Rough figures, taken from calculations and perturbed at random

Compound & Case & Functional & Binding energy (positive if they attract) (Mg_Hf(-2) + Nb_Hf(0) → Mg_Hf–Nb_Hf(-2)) [eV] \\
\hline
monoclinic HfO2 & Mg substituting for Hf as a nearest neighbour of Nb substituting for Hf & approximate HSE06 & -0.05 \\